| Compound | Space group | Case | Functional | Remark | Result |
|---|---|---|---|---|---|
| non-crystalline Al0.42Hf0.31Ta0.27O1.93 | - | - | ML-r²SCAN with HSE06's shift | a learned potential made the glass; this method failed a lab check | estimated Eg (Tauc) 4.99 eV |
| L10 MnPt (001)/rhombohedral Ba3W2O9 (01-12) interface | - | - | ML-r²SCAN+rVV10 with HSE06 band edges | this method failed a lab check | φBn 0.99 eV |
| TaC/3C-SiC (110) interface | - | - | ML-r²SCAN with HSE06 band edges | this method failed a lab check | φBn 0.40 eV |
| orthorhombic Si2N2O (100) covered by rhombohedral NaBiO3 (0001) | - | - | ML-r²SCAN+rVV10 | this method failed a lab check | work of interfacial separation 0.32 J/m^2 |
| ordered SnSe0.5S1.5 | C2/m | - | ML-r²SCAN+D4 | - | isotopically pure average lattice thermal conductivity at 300 K (r2SCAN, BTE) 7.7 W/(m·K) |
| BaCl6Ru | Pmc21 | - | ML-r²SCAN+rVV10 | - | me* 18.2 m0 |
| V2Fe3Ni3 | Pmmm | (121) surface | ML-r2SCAN | - | electron work function 4.88 eV |
| Nb2O11Si4 | P-1 | - | ML-r²SCAN+U and HSE06 | - | static dielectric constant ε0 7.3 |
| AsLiNPa | P4/nmm | - | ML-r2SCAN | - | me* 0.82 m0 |
| AlS4Ta | Pbcn | S diffusion via vacancies, ion charge: -2, path: the easiest | ML-HSE06 on a learned potential's paths | - | activation barrier for hopping 1.10 eV |
| film of monoclinic Gd3BiO3 (100) on Ba2ClF (10-14) (R-3m) | - | - | ML-r²SCAN+rVV10 with HSE06 band edges | 4f levels left out | barrier height for holes going from Gd3BiO3 to Ba2ClF 1.53 eV |
| HfNiSi | Pnma | - | ML-r2SCAN | - | mean linear CTE at 300 K 8.2 10⁻⁶/K |
| AsCu | Pm-3m | (310) face | ML-r2SCAN | - | electron work function 4.82 eV |
| AlN9W6 | P63/mcm | V_N× defect, N-rich | ML-r2SCAN | - | formation energy 2.38 eV |
| cubic TiN (100)/hexagonal TlInS2 (0001) interface | - | - | ML-r²SCAN+rVV10 with HSE06 band edges | this method failed a lab check | φBn -0.35 eV |
| LiAlSe2 | P-4m2 | (001) surface | ML-r²SCAN+rVV10 | - | valence band maximum below the vacuum level 4.34 eV |
| Ba8Pb2Sn3Sb3O24 | Pm-3m | (210) surface | ML-r2SCAN | - | surface formation energy 0.98 J/m^2 |
| KNbO3/BiInO3 heterojunction grown on SrSn0.5Ti0.5O3(001) | - | - | an ML model of a dielectric-dependent hybrid with spin–orbit coupling | this method failed a lab check | barrier height for holes going from KNbO3 to BiInO3 -0.69 eV |
| non-crystalline Hf0.53Nb0.17La0.16Y0.14O1.94 | - | - | ML-r²SCAN+rVV10 | a learned potential made the glass | Young's modulus 118 GPa |
| S4SnSr2 | P21/m | V_S× defect, S-rich | ML-r2SCAN | - | formation energy 1.35 eV |
| VSe2/single-layer GaS | - | - | ML-r²SCAN+rVV10 with HSE06 band edges | this method failed a lab check | φBn 1.58 eV |
| amorphous Al0.9Si0.1O0.94N0.4 on Si | - | - | ML-r²SCAN with hybrid band edges | a learned potential made the glass; this method failed a lab check | barrier height for electrons going from Si to Al0.9Si0.1O0.94N0.4 1.29 eV |
| non-crystalline Ge0.72As0.28 | - | - | ML-r²SCAN+D3 | a learned potential made the glass | formation energy -0.08 eV/atom |
| amorphous In56Ga26Sn18 oxide | - | - | ML-r²SCAN+rVV10 | a learned potential made the glass | mass per unit volume 6.48 g/cc |